Estimates only: a machine-learned model predicted what each named method would give, and no value below is a calculation or measurement. Some random noise has been added.

ML-estimated HSE06 hybrid DFT puts the pairing energy (neutral pair from neutral constituents, positive = bound) for the Hf-S pair ($\mathrm{Hf_{i}}$–$\mathrm{S_{Te}}$) in CdTe at about 0.62 eV.
This section concerns a nearest-neighbor Vac_In–Li_In pair in CuAu-I ordered In0.5Ga0.5As (No. 115, an ordered alloy), whose complex binding energy (neutral pair from neutral constituents, positive if bound) in ML-estimated HSE06 hybrid DFT is about 0.5 eV.
In ML-estimated HSE06 hybrid DFT, the pairing energy for neutral defects (> 0 is attractive) associated with a Mo interstitial defect adjacent to a Sc interstitial defect (Moᵢ–Scᵢ) in alpha-Al₂O₃ is 0.9 eV.
The binding energy E<sub>b</sub> (energy released on pairing) for neutral pair from neutral constituents for Zn on Al's site next to interstitial B in rhombohedral LaAlO3 (R-3c), according to ML-estimated HSE06 hybrid DFT, is 5.3 eV.
The pair binding energy for neutral defects (positive = bound) for P on O's site next to interstitial Ni in cubic Sc2O3 (Ia-3), according to ML-estimated HSE06 hybrid DFT, is about 3.7 eV.
Within ML-estimated HSE06 hybrid DFT, the E_b for neutral defects (> 0 is attractive) for the Cr_i–Ba_Cd complex in CdTe comes to about 0.79 eV.
Within ML-estimated HSE06 hybrid DFT, the binding energy (neutral defects, positive if bound) for the Sr–Li complex (Sr_{Ga}–Li_{i}) in zinc-blende GaP comes to about 2.3 eV.
Note on the V$_{\mathrm{Ge}}$–S$_{\mathrm{O}}$ pair in rutile GeO$_2$: E$_b$ (positive = bound) for neutral pair from neutral constituents with ML-estimated HSE06 hybrid DFT is about 6.86 eV.
The binding energy (positive if they attract) (between neutral defects) for H on N's site next to interstitial Fe in h-BN (P63/mmc), according to ML-estimated HSE06 hybrid DFT, is about 5.0 eV.
Q: What is the ML-estimated HSE06 hybrid DFT complex binding energy for neutral pair from neutral constituents (energy released on pairing) for Re on B's site next to Sb on As's site in cubic BAs (F-43m)? A: about -0.4 eV.
We consider B on Si's site next to Cu on Zr's site in ZrSiO4 (I41/amd), for which the ML-estimated HSE06 hybrid DFT binding energy of the complex (neutral defects, isolated defects minus complex) is 0.9 eV.
ML-estimated HSE06 hybrid DFT pairing energy for neutral defects (positive = bound) for the C–Zr complex (C_Se–Zrᵢ) in 2H-tungsten diselenide (P6₃/mmc, #194): 3.27 eV.
Modelling the Zr<sub>i</sub>–F<sub>i</sub> center in CuAu-I ordered InGaAs<sub>2</sub> (an ordered alloy) with ML-estimated HSE06 hybrid DFT, one finds that the pair binding energy for neutral defects (positive if bound) is about 1.4 eV.
With exchange and correlation described by ML-estimated HSE06 hybrid DFT, the binding energy (positive if they attract) (between neutral defects) for the Br_O–Ag_In pair in bixbyite In2O3 (Ia-3) is about 2.3 eV.
Density functional theory with ML-estimated HSE06 hybrid DFT puts the binding energy of the complex (neutral pair from neutral constituents, energy cost of separating the pair) for Ca on Ti's site next to Cu on Ti's site in tetragonal SrTiO3 (I4/mcm) at about -0.35 eV.
Within ML-estimated HSE06 hybrid DFT, the E_bind for neutral defects (energy released on pairing) for the Cl–Fe complex (ClP–FeIn) in indium phosphide InP comes to 0.2 eV.
In the ML-estimated HSE06 hybrid DFT description of the F_O–Hf_Be pair in wurtzite BeO, the binding energy for neutral pair from neutral constituents (positive = bound) is about -0.7 eV.
